(101) ScFe3Ru2Br3 surface in I-4m2 by ML-DFT-r2SCAN → work function 4.44 eV
Zn6In6SnN10 in P63mc, (10-10) surface by ML-DFT-r2SCAN → work function 4.17 eV
(001) Sr2CuNi5PtS5O6 surface in I4/mmm by ML-DFT-r2SCAN → work function 4.94 eV
(102) Sc2Zn2O surface in P4/nmm by ML-r²SCAN+rVV10 → work function 3.50 eV